Machine-learning estimates, not calculations

With ML-predicted r2SCAN+rVV10, we obtain for Fm-3m Cu(111)/P-3m1 CaZn2As2(0001) (remark: this method failed a lab check: work of separation) a W_sep of 1.63 J/m^2. Calculations on P63/mmc Be(0001)/P-3m1 TiSe2(0001) with ML-predicted r2SCAN+rVV10 yield a W_sep of 0.41 J/m^2. With ML-predicted r2SCAN+rVV10, we obtain for Im-3m Ta(100) on Fddd Sc2S3(001) (remark: this method failed a lab check: work of separation) a W_sep of 1.81 J/m^2. Calculations on P63/mmc SrCuAs(0001)/I4/mmm Ba2PbO4(112) with ML-predicted r2SCAN+rVV10 yield a W_sep of 1.85 J/m^2. Calculations on P63/mmc Pt2B(0001) on Fd-3m NdPt2(110) with ML-predicted r2SCAN+rVV10 yield a W_sep of 3.27 J/m^2. Calculations on Pm-3n V3Sn(100)/Fm-3m Pd(100) with ML-predicted r2SCAN+rVV10 yield a W_sep of 4.41 J/m^2. Calculations on Fm-3m Co(111) on R-3 MgTiO3(0001) with ML-predicted r2SCAN+rVV10 (remark: this method failed a lab check: work of separation) yield a W_sep of 0.82 J/m^2. Calculations on Pm-3m BaMoO3(100)/I-4 Cu2ZnSnSe4(100) with ML-predicted r2SCAN+rVV10 (remark: this method failed a lab check: work of separation) yield a W_sep of 1.15 J/m^2. Calculations on R-3m SmSI(0001)/P-3m1 SrZn2P2(10-11) with ML-predicted r2SCAN+rVV10 yield a W_sep of 0.31 J/m^2. With ML-predicted r2SCAN+rVV10, we obtain for P63/mmc Co(10-10)/P63/mmc NbSe2(0001) a W_sep of 1.47 J/m^2. With ML-predicted r2SCAN+rVV10, we obtain for Pnma Cr3C2(101)/P42/mnm CrO2(110) a W_sep of 3.36 J/m^2. Calculations on Cmcm BaPd(010)/Im-3m Fe(100) with ML-predicted r2SCAN+rVV10 yield a W_sep of 1.35 J/m^2.